Surrogate-model predictions

## 4H-SiC (P63mc), interstitial O with F at a site normally held by Si as its nearest neighbour
estimated HSE06 results
energy lowering upon pairing, F_Si(-1) + O_i(0) → F_Si–O_i(-1): 3.73 eV

## GaAs (F-43m), Hf migration by the interstitial mechanism, zinc-blende, charge +2
estimated HSE06 results
diffusion barrier: 1.83 eV

## In0.5Ga0.5As, with In and Ga in alternate (001) planes (the real alloy is mostly random), Ta on the Ga sublattice and the Na interstitial side by side
ML-HSE06 results
binding energy (positive if they attract) (Fermi level at the conduction band's bottom): 0.19 eV

## h-BN (P63/mmc), V_B-Co_i pair
surrogate HSE06 results
remark: shallow levels aren't counted
0/-1 thermodynamic level (from VBM): 2.91 eV

## monoclinic Ga2O3, Mo_Ga substitutional defect adjacent to the Al-on-Ga substitution
surrogate HSE06 results
remark: shallow levels aren't counted
position of the +1/0 level above the VBM: 3.13 eV

## monoclinic HfO2 (P21/c), nearest-neighbour configuration of a vacant O site and substitutional Li on the Hf site
ML-HSE06 results
binding energy of the complex formed via Li_Hf(-3) + v_O(0) → Li_Hf–v_O(-3): 0.22 eV

## hafnon, HfSiO4, interstitial O next to one Zn atom in place of a host Hf atom
estimated HSE06 results
remark: shallow levels aren't counted
-2/-4 transition level relative to the CBM (downward): 3.25 eV

## zinc-blende SiGe, Ga on the Ge site next to S substituting for Ge, an ordered alloy
ML-estimated HSE06 results
remark: shallow levels aren't counted
0/-1 ionization level above the VBM: 0.99 eV